Surrogate-model predictions

| Formula | Theory | Remark | Work of separation [J m⁻²] |
|---|---|---|---|
| Pbcn Mo2C(101) on Fm-3m Co2FeAl(111) | ML-predicted r2SCAN+rVV10 | - | 4.7 |
| Cmcm DyCl3 (001)/Fm-3m NaCl (110) stack | ML-predicted r2SCAN+rVV10 | - | 0.2 |
| P-62m TaN(10-11) on R-3m Bi(01-12) | ML-predicted r2SCAN+rVV10 | - | 1.4 |
| Ti-terminated Ti5Si3 (0001) (Mn5Si3 structure) with a Pd (001) overlayer | ML-predicted r2SCAN+rVV10 | this method has passed no lab check, and failed one on pairs that react | 4.9 |
| Fm-3m Pd (111)/Fm-3m PbF2 (111) stack | ML-predicted r2SCAN+rVV10 | this method failed a lab check: work of separation | 0.8 |
| P6/mmm SrPd5 (11-21)/Pbcn W2C (010) stack | ML-predicted r2SCAN+rVV10 | - | 4 |
| Pm-3m VIr3(110) on C2/c SnNb2O6(100) | ML-predicted r2SCAN+rVV10 | this method failed a lab check: work of separation | 1.7 |
| I4/mcm Zr2Ni(110) on Pbcn W2C(010) | ML-predicted r2SCAN+rVV10 | - | 5 |
| Pm-3m CoAl (110)/P21/c SrNb2O6 (010) stack | ML-predicted r2SCAN+rVV10 | this method failed a lab check: work of separation | 1.2 |
| I-42m Cu2HgSiTe4(110) on Pnma LaYO3(001) | ML-predicted r2SCAN+rVV10 | - | 0.9 |
| Pm-3m YbHg(100) on Fm-3m Ag(111) | ML-predicted r2SCAN+rVV10 | - | 2.2 |
| Pm-3m TbHg (110)/Fd-3m La2Zr2O7 (110) stack | ML-predicted r2SCAN+rVV10 | this method failed a lab check: work of separation | 1.2 |
| TiSi2 (111) (C49 structure) with a W (110) overlayer | ML-predicted r2SCAN+rVV10 | this method has passed no lab check, and failed one on pairs that react | 4.3 |
| P4/nmm SmSF (001)/Im-3 IrP3 (100) stack | ML-predicted r2SCAN+rVV10 | - | 0.9 |
| Cmcm CaAg (001)/Cmc21 MoP2 (010) stack | ML-predicted r2SCAN+rVV10 | - | 1.9 |
| F-43m InAs (100)/I4/mcm Ba3TiS5 (001) stack | ML-predicted r2SCAN+rVV10 | - | 0.9 |
| I4/mmm SrGa4 (101)/P63/mmc Mg (10-10) stack | ML-predicted r2SCAN+rVV10 | - | 1.4 |
| CuAu(101) on PbWO4(001) (scheelite structure) | ML-predicted r2SCAN+rVV10 | this method failed a lab check: a work of adhesion's change between two substrates | 0.6 |
| I-4 InPS4 (100)/P-3m1 La2O2Se (0001) stack | ML-predicted r2SCAN+rVV10 | - | 0.3 |
| Cmcm Pd3S (111)/Fm-3m Pt (100) stack | ML-predicted r2SCAN+rVV10 | - | 3.5 |
| Pm-3m HoHg (110)/P63/mmc VP (10-10) stack | ML-predicted r2SCAN+rVV10 | - | 2.3 |
| Fm-3m ScSe(100) on C2/c Li3TaO4(001) | ML-predicted r2SCAN+rVV10 | this method failed a lab check: work of separation | 0.8 |
| P6/mmm TaB2 (10-11)/I-42d AgGaS2 (101) stack | ML-predicted r2SCAN+rVV10 | this method failed a lab check: work of separation | 1.3 |
| Fd-3m LaRh2 (111)/R-3m B6O (0001) stack | ML-predicted r2SCAN+rVV10 | this method failed a lab check: work of separation | 4 |
| Pm-3m Ti3AlN (111)/R-3 CaSnF6 (01-12) stack | ML-predicted r2SCAN+rVV10 | this method failed a lab check: work of separation | 3 |
| Pm-3m KNiF3(100) on C2/m Gd3BiO3(100) | ML-predicted r2SCAN+rVV10 | - | 1 |
| Fm-3m Cu (111)/P63/mmc Ti2AlN (10-10) stack | ML-predicted r2SCAN+rVV10 | - | 2.1 |
| Fm-3m Pt(110) on P63mc CdSe(10-10) | ML-predicted r2SCAN+rVV10 | this method failed a lab check: work of separation | 1.8 |
| P63/mmc Ti3AlC2(0001) on Fm-3m NdTe(100) | ML-predicted r2SCAN+rVV10 | - | 2.1 |
| Au(001) on CeO2(110) (fluorite structure) | ML-predicted r2SCAN+rVV10 | this method failed a lab check: a work of adhesion's change between two substrates | 0.9 |
| Pm-3m TiTc (100)/P4/mbm Ta3B2 (110) stack | ML-predicted r2SCAN+rVV10 | - | 5.6 |
| Cd(0001) on Si2N2O(110) (sinoite structure) | ML-predicted r2SCAN+rVV10 | this method failed its lab check | 0.9 |